# ML estimates for materials that may not exist (not calculations)

an YSn$_{3}$ contact to 4H-SiC(000$\bar{1}$) was studied in ML-r²SCAN with HSE06 band edges (remark: this method failed a lab check), where its electron barrier equals 2.3 eV.

Within ML-r2SCAN, CeO_x-inserted amorphous SiO$_{2}$/HfO$_{2}$ (remark: a learned potential made the glass; this method failed a lab check; the HfO2 is largely crystalline) is found to have a threshold shift of -0.49 V.

Within ML-r²SCAN+rVV10, lanthanum scandium bismuth oxide (La$_{5}$ScBi$_{3}$O) (space group P$\bar{6}$m2) is found to have a plasma frequency of 2.0 eV.

Within ML-HSE06, CdRbBF$_{6}$ (space group P2$_{1}$/c) is found to have an estimated band gap of 7.2 eV.

Within ML-r²SCAN+rVV10 with HSE06 band edges, ML PtTe$_{2}$/Au(100) (remark: this method failed a lab check) is found to have an electron barrier of 0.8 eV.

Within ML-r²SCAN+rVV10 with HSE06 band edges, the interface between Ta(110) and orthorhombic perovskite-type SrSnO$_{3}$(001) is found to have an electron barrier of -0.2 eV.

potassium yttrium vanadium bromide (KYVBr$_{6}$) (space group P$\bar{3}$1c) was studied in ML-r²SCAN+U+rVV10, where its energy of formation equals -1.8 eV per atom.

A W dopant on a Ta site in Ta$_{6}$Sr$_{3}$Si$_{4}$O$_{26}$ (space group P$\bar{6}$2m) was studied in ML-r²SCAN with HSE06 band edges (remark: further charges may be stable), where its transition level above valence band (0/-1) equals 4.3 eV.

Within ML-HSE06, the (10$\bar{1}$) Co$_{2}$Rb$_{8}$BO$_{7}$ surface (space group P$\bar{1}$) (from the bulk band edges) is found to have an ionization potential of 2.2 eV.

Within ML-r2SCAN, GaScBa$_{3}$SO$_{5}$ (space group P4/mmm) is found to have a shear modulus of 52 GPa.

Ag$_{3}$Ni$_{3}$Ti$_{7}$P$_{3}$S$_{10}$ (space group P2$_{1}$/m) was studied in ML-r²SCAN+rVV10, where its estimated band gap equals 0.0 eV.

A Cu-on-vanadium antisite in potassium copper vanadium sulfide (KCu$_{2}$VS$_{4}$) (space group Ama2) was studied in ML-r²SCAN with HSE06 band edges (remark: further charges may be stable), where its transition level above valence band (0/-1) equals 0.9 eV.